Surrogate-model predictions

estimated r2SCAN+rVV10 predicts that Co$_2$MnGa(110)/In(001) has a work of separation of 2.12 J/m^2.

estimated r2SCAN+rVV10 predicts that NbPd$_3$(112)/TiO$_2$(101) [I4$_1$/amd] (remark: this method failed a lab check: work of separation) has a work of separation of 1.38 J/m^2.

estimated r2SCAN+rVV10 gives RuAl(100)/YCuO$_2$(11$\bar{2}$0) (remark: this method failed a lab check: work of separation) a work of separation of 2.16 J/m^2.

estimated r2SCAN+rVV10 predicts that Fm-3m DyH2(111) on Pm-3m ScPt3(111) has a work of separation of 2.98 J/m^2.

estimated r2SCAN+rVV10 predicts that Pm-3m LaZn(110) on Immm CsS(010) (remark: this method failed a lab check: work of separation) has a work of separation of 1.14 J/m^2.

estimated r2SCAN+rVV10 predicts that I-42d CdGeAs2(100) on P213 ZrOS(100) has a work of separation of 1.8 J/m^2.

estimated r2SCAN+rVV10 predicts that hexagonal La(0001)/Mo$_3$Ge(100) has a work of separation of 3.17 J/m^2.

estimated r2SCAN+rVV10 gives LuRh$_2$(110)/Rh$_2$O$_3$(001) (remark: this method failed a lab check: work of separation) a work of separation of 4.62 J/m^2.